Surrogate-model predictions

Calculations on scandium diboride (0001) (P6/mmm) on titanium aluminide (001) (P4/mmm) with ML-r²SCAN+rVV10 yield an ideal work of separation of 7.6 J/m^2.
With ML-r²SCAN+rVV10, we obtain for Ccce AuSn4(001) on P4/mmm TiAl(101) an ideal work of separation of 2.1 J/m^2.
With ML-r²SCAN+rVV10, we obtain for Pa-3 CuS2(110) on Cmc21 HfGeTe4(010) (remark: this method failed a lab check: work of separation) an ideal work of separation of 0.3 J/m^2.
With ML-r²SCAN+rVV10, we obtain for HfIr3 (111) (Pm-3m) on Ta2GaC (0001) (P6_3/mmc) an ideal work of separation of 6 J/m^2.
With ML-r²SCAN+rVV10, we obtain for rhenium (10-10) (P6_3/mmc) on PtSb (10-10) (P6_3/mmc) an ideal work of separation of 2.7 J/m^2.
With ML-r²SCAN+rVV10, we obtain for iron platinum (001) (P4/mmm) on nickel disilicide (110) (Fm-3m) an ideal work of separation of 4 J/m^2.
With ML-r²SCAN+rVV10, we obtain for copper germanide (100) (Pmmn) on chromium dioxide (101) (P4_2/mnm) an ideal work of separation of 1.6 J/m^2.
Calculations on zinc germanium phosphide (101) (I-42d) on cadmium fluoride (110) (Fm-3m) with ML-r²SCAN+rVV10 yield an ideal work of separation of 1 J/m^2.
Calculations on Pm-3m NiAl(111) on P-6m2 TaN(10-11) with ML-r²SCAN+rVV10 yield an ideal work of separation of 4 J/m^2.
Calculations on ZrRu (111) (Pm-3m) on cobalt (111) (Fm-3m) with ML-r²SCAN+rVV10 yield an ideal work of separation of 4 J/m^2.
With ML-r²SCAN+rVV10, we obtain for discandium carbide (0001) (P-3m1) on lithium (100) (Im-3m) an ideal work of separation of 1.4 J/m^2.
With ML-r²SCAN+rVV10, we obtain for Pm-3m YPd3(111) on P-3m1 TiS2(0001) (remark: this method failed a lab check: work of separation) an ideal work of separation of 2 J/m^2.